Machine-learning estimates, not calculations

- monoclinic InGaZnO4 (No. 10), defect pair of a germanium-on-gallium substitution and a tantalum-on-zinc substitution, ordered alloy structure: ML-predicted HSE06 complex binding energy for Ge_Ga• + Ta_Zn•• → (Ge_Ga-Ta_Zn)••• (isolated defects minus complex) -0.59 eV
- 2H-MoS2 (P63/mmc), In on Mo's site next to W on Mo's site: ML-estimated HSE06 complex binding energy for In_Mo′′ + W_Mo× → (In_Mo-W_Mo)′′ (isolated defects minus complex) -0.06 eV
- zinc-blende CdTe (No. 216), defect pair of a carbon-on-tellurium substitution and an yttrium-on-cadmium substitution: ML-HSE06 complex binding energy for C_Te′′ + Y_Cd• → (C_Te-Y_Cd)′ (isolated defects minus complex) 0.92 eV
- beta-Si3N4, defect pair of a germanium-on-silicon substitution and potassium at an interstitial site: estimated HSE06 complex binding energy for Ge_Si′′ + K_i• → (Ge_Si-K_i)′ (isolated defects minus complex) 2.03 eV